Neural-network predictions (not calculations):

Formula	Functional	Remark	Predicted Tauc gap [eV]
TiGeAsP glass (atomic ratio Ti:Ge:As:P = 25:40:30:5)	ML-r2SCAN with HSE06's shift	a learned potential made the glass; this method failed a lab check	1.5
Hf–Al–Y–O–N glass (23.3 at.% Hf, 9.8 at.% Al, 4.5 at.% Y, 51.2 at.% O and 11.2 at.% N)	ML-r2SCAN with HSE06's shift	a learned potential made the glass; this method failed a lab check	4.2
Te21.9P9.8O68.3 glass	ML-r2SCAN with HSE06's shift	a learned potential made the glass; this method failed a lab check	3.6
amorphous Nb57Cu34W9 oxide	ML-r2SCAN with HSE06's shift	a learned potential made the glass; this method failed a lab check	3.9
Si–Ca–O–N glass (32.4 at.% Si, 11.4 at.% Ca, 16.3 at.% O and 39.9 at.% N)	ML-r2SCAN with HSE06's shift	a learned potential made the glass; this method failed a lab check	4.7
Al12.2W10.4Ca8.7Si3.5O65.2 glass	ML-r2SCAN with HSE06's shift	a learned potential made the glass; this method failed a lab check	4.7
SiSeS glass (atomic ratio Si:Se:S = 77:10:13)	ML-r2SCAN with HSE06's shift	a learned potential made the glass; this method failed a lab check	1.5
SbTe glass (atomic ratio Sb:Te = 66:34)	ML-r2SCAN with HSE06's shift	a learned potential made the glass; this method failed a lab check	0.3